| Compound | Space group | System | Theory | Result |
|---|---|---|---|---|
| LiY3NiSn2 | P-3m1 | (0001) surface | ML-DFT (r2SCAN) | energy of hydrogen adsorption with the regularized-restored SCAN (r²SCAN) functional -0.72 eV |
| La3Mo5W4N15 (11-26) surface | R-3c, #167 | - | an ML model of the study of adsorption in HSE06 (starting from r2SCAN's structures) | HSE06 adsorption energy of H -1.14 eV |
| UIrAl | P-62m | (11-21) surface | ML-RPBE | RPBE adsorption energy of CO -1.54 eV |
| Ba2Ir3Sn5 | Ibam | (011) surface | ML-BEEF-vdW, on RPBE's structures | energy of adsorption Ead of oxygen at the BEEF-vdW level -0.04 eV |
| Ti2InN (0001) surface | P63/mmc, #194 | - | an ML model of the study of adsorption in HSE06 (starting from r2SCAN's structures) | adsorption energy E_ads of OH calculated with the HSE06 hybrid functional -2.70 eV |
| Ta3S4 (21-30) surface | P63/m, #176 | - | ML-RPBE | RPBE-calculated hydrogen adsorption energy ΔE_H* -0.81 eV |
| ScMn2Pt3 (001) surface | C2/m, #12 | - | ML-RPBE | RPBE-calculated nitrogen adsorption energy ΔE_N* 0.28 eV |
| MnFe5 (113) surface | Amm2, #38 | - | ML-BEEF-vdW, on RPBE's structures | energy of adsorption Ead of hydrogen at the BEEF-vdW level -0.60 eV |
| Mn4Fe4Si7 (001) surface | I4/mmm, #139 | - | ML-RPBE | RPBE-calculated sulfur adsorption energy ΔE_S* -1.48 eV |
| In5Ir4Zn2 (100) surface | P2/m, #10 | - | ML-RPBE | RPBE-calculated carbon adsorption energy ΔE_C* 3.26 eV |
| Ba6PdIn (010) surface | C2/m, #12 | - | an ML model of the study of adsorption in HSE06+D4 (starting from r2SCAN's structures) | nitrogen adsorption energy E_ads at the HSE06-D4 level -1.10 eV |
| Zr2Ti2C3 (10-1) surface | C2/m, #12 | - | an ML model of the study of adsorption in HSE06 (starting from r2SCAN's structures) | adsorption energy E_ads of CO calculated with the HSE06 hybrid functional -3.28 eV |
| Ni3Si2 | Fdd2 | (010) surface | ML-RPBE | RPBE adsorption energy of CH3 0.58 eV |
| ZrNbSiC (0001) surface | P-3m1, #164 | - | an ML model of the study of adsorption in HSE06+D4 (starting from r2SCAN's structures) | hydrogen adsorption energy E_ads at the HSE06-D4 level -1.53 eV |
| KLaTe2 (110) surface | C2/c, #15 | - | ML-RPBE | RPBE adsorption energy of OH 0.34 eV |
| PdCu2Bi | P1 | (10-1) surface | ML-RPBE | RPBE adsorption energy of CO -0.78 eV |
| HfAgRe | Imma | (121) surface | ML-RPBE | RPBE-calculated sulfur adsorption energy ΔE_S* -2.87 eV |
| BaAg5Al7 | Imm2 | (101) surface | an ML model of the study of adsorption in HSE06+D4 (starting from r2SCAN's structures) | adsorption energy E_ads of CO calculated using HSE06 with the D4 dispersion correction -0.89 eV |
| La8Pd4Ru4C3N (221) surface | P4/mmm, #123 | - | ML-RPBE | RPBE adsorption energy of OH -1.82 eV |
| MgFe4Ir2C | I4/mcm | (001) surface | ML-DFT (r2SCAN) | energy of fluorine adsorption with the regularized-restored SCAN (r²SCAN) functional -1.58 eV |
| VZn6Ni12Pd3Au (001) surface | I4/mmm, #139 | - | ML-RPBE | RPBE-calculated hydrogen adsorption energy ΔE_H* -0.17 eV |
| BaSrBiN2 (010) surface | Pmmm, #47 | - | an ML model of the study of adsorption in HSE06 (starting from r2SCAN's structures) | HSE06 adsorption energy of H -0.43 eV |
| Nb2SiC (10-10) surface | P63/mmc, #194 | - | an ML model of the study of adsorption in HSE06+D4 (starting from r2SCAN's structures) | adsorption energy E_ads of OH calculated using HSE06 with the D4 dispersion correction -1.35 eV |
| Ti3Ni4Ga2 (11-20) surface | P-3m1, #164 | - | ML-RPBE | RPBE-calculated hydrogen adsorption energy ΔE_H* -0.78 eV |
| BaSrFe4O7 (11-1) surface | Cc, #9 | - | an ML model of the study of adsorption in HSE06 (starting from r2SCAN's structures) | HSE06 adsorption energy of S -0.73 eV |
| Ti3Au (100) surface | Pm-3n, #223 | - | ML-RPBE | RPBE-calculated hydrogen adsorption energy ΔE_H* -0.92 eV |
| CaAgPd2 (0001) surface | R-3m, #166 | - | ML-DFT (r2SCAN) | energy of hydrogen adsorption with the regularized-restored SCAN (r²SCAN) functional -0.59 eV |
| Ca30FeVO32 | P4/mmm | (421) surface | ML-RPBE | RPBE-calculated hydrogen adsorption energy ΔE_H* -0.36 eV |
| Sc3Ag2Sn (010) surface | Cmmm, #65 | - | ML-RPBE | RPBE-calculated oxygen adsorption energy ΔE_O* -2.53 eV |
| Ni6Pd2N (221) surface | Fm-3m, #225 | - | ML-RPBE | RPBE adsorption energy of CO -1.78 eV |
| BaTl2Pb4 (110) surface | P1, #1 | - | ML-DFT (r2SCAN) | energy of oxygen adsorption with the regularized-restored SCAN (r²SCAN) functional -0.03 eV |
| Cu3Ag2Al | P2/m | (001) surface | an ML model of the study of adsorption in HSE06 (starting from r2SCAN's structures) | adsorption energy E_ads of OH calculated with the HSE06 hybrid functional 0.26 eV |